Estimates, from a fitted model

# ML-estimated modulus of compression [GPa]; ML-estimated energy of formation [eV per atom]
Sm2Se4S11: 22.6 -0.69
cubic Zn1.92Si0.08Ti0.96O4 [Fd-3m]: 165 -2.5
MgZrScC: 85 -0.53
FeAsTe: 101 -0.24
tellurium(II) chloride (TeCl2): 14.9 -0.51
K2Rb9In3Se10: 17.6 -1.2
GaSi3BrO7: 46.3 -2.8
orthorhombic BMn2O5 [Pbam]: 122 -2.2
Rh2Lu3: 100 -0.8
Al(BH4)3: 9.2 -0.03
Mo3Sb3.16Te3.84: 75 -0.23
Ba4AlH11: 33.3 -0.54
V2Ga4O9: 186 -2.4
BaCo1.28Cu0.72As2: 67 -0.63
tetragonal Ti0.92V0.08O2 [P42/mnm]: 217 -3.2
PrAl9Co2: 96 -0.43
Nd8Sc2Te15: 56 -1.6
Ga6Se: 53 -0.21
CoOsFeGe: 229 -0.10
Rb3Ga2Br9: 11.6 -1.5
Ca2FeLaO6: 125 -2.8
NdMnAuO0.95F0.05: 108 -1.7
BeGa2Te4: 40.0 -0.45
monoclinic CaGe0.5Si1.5O5 [C2/c]: 141 -3.1